Note: every value here is a machine-learned estimate of the named method's result; none was calculated or measured. Some random noise has been added.

Next is a complex of an interstitial hydrogen atom and an interstitial fluorine atom in rhombohedral LaAlO3, where ML-hybrid DFT (HSE06) puts the complex binding energy (positive if bound) for neutral pair from neutral constituents at 4.42 eV.
With exchange and correlation described by ML-hybrid DFT (HSE06), the binding energy E_b (positive = bound) for neutral defects for interstitial Cu next to interstitial vanadium in zinc-blende GaSb (F-43m) is 0.8 eV.
ML-hybrid DFT (HSE06) | the phosphorus–chlorine complex (P(N)–Cl(O)) in disilicon dinitride oxide (Cmc2₁, orthorhombic) | complex binding energy (energy released on pairing) for neutral pair from neutral constituents | 1.3 eV
We consider Bi on B's site next to F on As's site in cubic BAs (F-43m), for which the ML-hybrid DFT (HSE06) binding energy (neutral defects, positive means attraction) is 3.58 eV.
Note that the ML-hybrid DFT (HSE06) binding energy (positive if they attract) (between neutral defects) for Br on O's site next to Mo on Sn's site in rutile SnO2 (P42/mnm) is 2.2 eV.
